Compound; Space group; Functional; Minimum Drude plasma frequency over polarization directions [eV]
In₄Ag₂Sn₃Au₃; P4/mmm, tetragonal; ML-r2SCAN; 6.4